Within ML-r2SCAN, BaPtZn (space group P213) is found to have a shear modulus of 14.4 GPa.